{"compound": "Pb (001) bonded to Si2N2O (010) (sinoite structure)", "method": "ML-r²SCAN+rVV10", "remark": "this method failed a lab check", "contact angle [degrees]": 41}
{"compound": "Pt3Sn (111) bonded to YF3 (010) (β-YF3 structure)", "method": "ML-r²SCAN+rVV10", "remark": "this method failed a lab check", "contact angle [degrees]": 141}
{"compound": "TiN (001) bonded to ScB2 (10−11) (aluminium diboride structure)", "method": "ML-r²SCAN+rVV10", "remark": "this method failed a lab check", "contact angle [degrees]": 90}
{"compound": "La (111) bonded to Y2SiO5 (001) (X2 oxyorthosilicate structure)", "method": "ML-r²SCAN+rVV10", "remark": "this method failed a lab check", "contact angle [degrees]": 51}
{"compound": "CuZn(110) on HfC(110) (rock salt structure)", "method": "ML-r²SCAN+rVV10", "remark": "this method failed a lab check", "contact angle [degrees]": 1}
{"compound": "Pt (001) bonded to N-terminated Ta2N (11−21) (ε-Fe2N structure)", "method": "ML-r²SCAN+rVV10", "remark": "this method failed a lab check", "contact angle [degrees]": 62}
{"compound": "Ag(111) on LiGaO2(100) (β-NaFeO2 structure)", "method": "ML-r²SCAN+rVV10", "remark": "this method failed a lab check", "contact angle [degrees]": 86}
{"compound": "Ni (001) bonded to Ti-terminated Ti2AlN (0001) (211 MAX structure)", "method": "ML-r²SCAN+rVV10", "remark": "this method failed a lab check", "contact angle [degrees]": 14}
{"compound": "Pb (111) bonded to InTaO4 (010) (wolframite structure)", "method": "ML-r²SCAN+rVV10", "remark": "this method failed a lab check", "contact angle [degrees]": 63}
{"compound": "Bi (0001) bonded to ZnWO4 (010) (wolframite structure)", "method": "ML-r²SCAN+rVV10", "remark": "this method failed a lab check", "contact angle [degrees]": 82}
{"compound": "Al3Sc (111) bonded to NiGe (011) (MnP structure)", "method": "ML-r²SCAN+rVV10", "remark": "this method failed a lab check", "contact angle [degrees]": 57}
{"compound": "In (101) bonded to OsO2 (101) (rutile structure)", "method": "ML-r²SCAN+rVV10", "remark": "this method failed a lab check", "contact angle [degrees]": 1}
{"compound": "CuZn (110) bonded to PdCoO2 (01−12) (delafossite structure)", "method": "ML-r²SCAN+rVV10", "remark": "this method failed a lab check", "contact angle [degrees]": 76}
{"compound": "Pb(111) on MgGa2O4(001) (spinel structure)", "method": "ML-r²SCAN+rVV10", "remark": "this method failed a lab check", "contact angle [degrees]": 94}
{"compound": "CuZn (110) bonded to C-terminated W2C (110) (ζ-Fe2N structure)", "method": "ML-r²SCAN+rVV10", "remark": "this method failed a lab check", "contact angle [degrees]": 57}
{"compound": "RuAl (110) bonded to ZrSiO4 (100) (zircon structure)", "method": "ML-r²SCAN+rVV10", "remark": "this method failed a lab check", "contact angle [degrees]": 127}
{"compound": "Sn (100) bonded to Ti-terminated Ti3AlC2 (0001) (312 MAX structure)", "method": "ML-r²SCAN+rVV10", "remark": "this method failed a lab check", "contact angle [degrees]": 0}
{"compound": "Ga (010) bonded to TaN-terminated Ta2N (11−21) (ε-Fe2N structure)", "method": "ML-r²SCAN+rVV10", "remark": "this method failed a lab check", "contact angle [degrees]": 6}
{"compound": "Pd(001) on CaSnO3(001) (orthorhombic perovskite structure)", "method": "ML-r²SCAN+rVV10", "remark": "this method failed a lab check", "contact angle [degrees]": 103}
{"compound": "Re(0001) on Zr-ended ZrB2(0001) (aluminium diboride structure)", "method": "ML-r²SCAN+rVV10", "remark": "this method failed a lab check", "contact angle [degrees]": 58}
{"compound": "Sb(0001) on ZrO2(−111) (baddeleyite structure)", "method": "ML-r²SCAN+rVV10", "remark": "this method failed a lab check", "contact angle [degrees]": 75}
{"compound": "Pd(001) on Ta2B(101) (CuAl2 structure)", "method": "ML-r²SCAN+rVV10", "remark": "this method failed a lab check", "contact angle [degrees]": 0}
{"compound": "Ni (111) bonded to V-terminated SrVO3 (001) (cubic perovskite structure)", "method": "ML-r²SCAN+rVV10", "remark": "this method failed a lab check", "contact angle [degrees]": 105}
{"compound": "TiN (001) bonded to Al-terminated AlB2 (0001) (aluminium diboride structure)", "method": "ML-r²SCAN+rVV10", "remark": "this method failed a lab check", "contact angle [degrees]": 97}